Estimates, from a fitted model

Columns: ML-estimated high-frequency relative permittivity; ML-estimated thermal conductivity [W/(m K)]
Fe0.93Cu0.07Cr2S4: 12, 2.8
samarium digermanate: 3.6, 2.6
HfRb5As3: 5.6, 0.77
YbScO3 [Pnma, #62]: 4.1, 4.0
HBr0.5Cl0.5: 2.7, 1.5
SrCa2P2: 6.3, 4.2
MgTeO4: 3.5, 18
BeAgBr2Cl: 3.2, 0.51
Zn9Cd3HgTe13: 7.5, 1.7
Gd6ZnS10: 6.9, 1.2
RuIO5: 7.0, 2.3
ZnCoRhO4: 5.5, 5.7
GeC [F-43m]: 7.3, 623
CoS0.95Cu0.05O4: 3.0, 3.2
K0.97Rb0.03Cl: 2.2, 4.6
TbFeS3: 10, 1.7
Li2Bi2GeS6: 8.0, 0.9
diantimony pentasulfide: 9, 1.7
PrFeSe3: 12, 1.1
K2CeP2: 7.0, 2.1
Cs2CaF4: 2.2, 1.1
KNbCl6: 3.5, 0.9
Ni0.65Co0.35S2: 11, 4.8
YbCl0.06F2.94: 2.4, 2.3